A fitted model's guesses for possibly hypothetical materials (not calculations).

ML-r²SCAN predicts that Mg2SrBa3Ge4O14 (Cm) (for T = 300 K) has an isotopically pure lattice thermal conductivity of 2.03 W/(m K). ML-r2SCAN+U predicts that NiCdTl2F6 (Fm-3m) (for T = 300 K) has an isotopically pure lattice thermal conductivity of 1.11 W/(m K). ML-r²SCAN gives BiGd3O7 (Cmcm) (for T = 300 K) an isotopically pure lattice thermal conductivity of 2.38 W/(m K). ML-r²SCAN gives CrCsP2Se5S2 (C2) a mean lattice thermal conductivity with one isotope of each element at 300 K by the Boltzmann equation in r2SCAN of 0.63 W/(m K). ML-r2SCAN+U gives Nb7Cu3O19 (C2) (for T = 300 K) an isotopically pure lattice thermal conductivity of 1.52 W/(m K). ML-r²SCAN predicts that Mg4Sb2O9 (P-3c1) has a mean lattice thermal conductivity with one isotope of each element at 300 K by the Boltzmann equation in r2SCAN of 11.4 W/(m K). ML-r²SCAN predicts that TlAsO4 (I41/a) has a mean lattice thermal conductivity with one isotope of each element at 300 K by the Boltzmann equation in r2SCAN of 2.78 W/(m K). ML-r²SCAN predicts that Ca4PoSe3 (R-3m) (for T = 300 K) has an isotopically pure lattice thermal conductivity of 4.8 W/(m K). ML-r2SCAN+rVV10 gives GaCd2CuSe4 (I-42m) (for T = 300 K) an isotopically pure lattice thermal conductivity of 3.7 W/(m K). ML-r²SCAN gives BaAl2P2O7 (R-3c) (temperature: 300) a mean lattice thermal conductivity with one isotope of each element at 300 K by the Boltzmann equation in r2SCAN of 2.72 W/(m K). ML-r2SCAN+rVV10 predicts that LaTeCl (P4/nmm) (for T = 300 K) has an isotopically pure lattice thermal conductivity of 4.3 W/(m K). ML-r²SCAN gives Bi3LiNa2O6 (P1) (for T = 300 K) an isotopically pure lattice thermal conductivity of 1.31 W/(m K). ML-r²SCAN predicts that ZrPb2S4 (P4122) (for T = 300 K) has an isotopically pure lattice thermal conductivity of 0.96 W/(m K). ML-r2SCAN+U predicts that Ga2CrAlO6 (I4/mmm) (for T = 300 K) has an isotopically pure lattice thermal conductivity of 18.8 W/(m K). ML-r²SCAN gives Ta7InO19 (P-6c2) (for T = 300 K) an isotopically pure lattice thermal conductivity of 1.52 W/(m K). ML-r²SCAN predicts that AgCdTlBr2Cl2 (Amm2) (for T = 300 K) has an isotopically pure lattice thermal conductivity of 0.39 W/(m K).